Surrogate-model predictions

| formula | theory | work of separation [J/m²] |
|---|---|---|
| I4/mmm Pa(110) on Pnnm Zr2Se(010) | estimated r²SCAN+rVV10 | 2.8 |